ML-DFT-r2SCAN predicts that a neutral Cs vacancy (V$_{Cs}$) in orthorhombic CsCuF$_{5}$ [Immm] (Cs-rich) has a formation energy of 7.1 eV.
ML-DFT-r2SCAN gives rhombohedral Al$_{3}$Ni$_{2}$Ge$_{3}$Ir [R3m] a G of 54 GPa.
ML-DFT-r2SCAN gives Y2CoPdGe4 [Amm2] (remark: without LO-TO splitting) a highest optical phonon frequency at Γ of 289 1/cm.
ML-r2SCAN+rVV10 gives Os(0001)/NiSi$_{2}$(110) (remark: this method failed a lab check) a separation work of 4.4 J m-2.
ML-r2SCAN+U gives the (121) face of orthorhombic YPO$_{3}$ [Pnma] a VBM depth below vacuum of 5.6 eV.
ML-r2SCAN+rVV10 gives monoclinic Cs$_{2}$USnS$_{4}$ [Pm] an electron effective mass m* of 6 m_0.
ML-r2SCAN+rVV10 gives RbPrSeS [P4/mmm] a formation energy per atom of -2.1 eV/atom.
ML-r2SCAN+rVV10 predicts that Al(111) on SiO2(0001) (quartz structure) (remark: this method failed a lab check) has a separation work of 0.2 J m-2.
an ML model of a dielectric-dependent hybrid+SOC predicts that β-Al1.5In0.5O3/β-Al0.75In0.5Ga0.75O3 on β-Al0.75In0.5Ga0.75O3(−201) (remark: this method failed a lab check) has a conduction band offset E$_{c}$(β-Al$_{0.75}$In$_{0.5}$Ga$_{0.75}$O$_{3}$) − E$_{c}$(β-Al$_{1.5}$In$_{0.5}$O$_{3}$) of -0.7 eV.
ML-DFT-r2SCAN predicts that CaRh2Si2 [P2/c] has a predicted band gap of 0.0 eV.
ML-DFT-r2SCAN gives the (100) face of cubic BST50 [Fm$\bar{3}$m] a γ$_{surf}$ of 1.2 J m-2.
ML-r2SCAN+rVV10 with HSE06 band edges gives F-43m SiGe(110) on I4/mmm Ca4P2O(001) a valence band offset E$_{v}$(SiGe) − E$_{v}$(Ca$_{4}$P$_{2}$O) of 1.1 eV.
ML-DFT-r2SCAN predicts that monoclinic PbBi$_{2}$Ta$_{2}$O$_{9}$ [C2/c] has an electron effective mass m* of 0.8 m_0.
ML-DFT-r2SCAN gives paired Si-on-Sn and Sn-on-Si antisites in tetragonal Sb$_{2}$AuSn$_{4}$Si$_{3}$ [P$\bar{4}$m2] (charge: 0) a formation energy of a close antisite pair of -0.1 eV.
ML-DFT-HSE06 predicts that B on the Si site (B$_{Si}$) in orthorhombic Ca$_{3}$SiO [Imma] (remark: further charges may be stable) has a (0/-) CTL above the VBM of 0.1 eV.
ML-DFT-HSE06 predicts that tetragonal K$_{2}$CuMnF$_{6}$ [P4/mmm] has a predicted band gap of 0.6 eV.
ML-r2SCAN+rVV10 gives the orthorhombic As$_{2}$SO$_{6}$(001)/monoclinic LuNbO$_{4}$(010) interface (remark: this method failed a lab check) an ideal work of separation (W$_{sep}$) of 0.4 J m-2.
ML-DFT-HSE06 gives Ti on Sc's site in Sc2Si2O7 [Fd-3m] (remark: further charges may be stable) a (+/0) CTL above the VBM of 3.4 eV.
ML-DFT-r2SCAN gives monoclinic CsCaAsO$_{4}$ [P2$_{1}$/m] an electronic part of the relative permittivity (ε$_{el}$) of 2.7.
ML-r2SCAN with HSE06 band edges gives a film of ScRh on c-BN(001) (remark: this method failed a lab check) an electron barrier height of 3.3 eV.
ML-DFT-r2SCAN gives hexagonal Cr$_{3}$Ni$_{6}$Rh$_{2}$ [P$\bar{6}$2m] a B$_{0}$ of 188 GPa.
ML-DFT-r2SCAN gives the crystalline CoMoC$_{2}$–ZrO$_{2}$ interface, with 2 O/nm² at the interface (remark: a learned potential made the glass) an unrelaxed work of adhesion of 2.9 J m-2.
ML-DFT-r2SCAN predicts that tetragonal SrPtHfN [P4/nmm] has a plasma energy ħω_p of 3.9 eV.
ML-DFT-HSE06 gives Nb on the Ti site (Nb$_{Ti}$) in triclinic Ca$_{2}$TiSnSi$_{2}$O$_{10}$ [P$\bar{1}$] (remark: further charges may be stable) a (+/0) CTL above the VBM of 3.8 eV.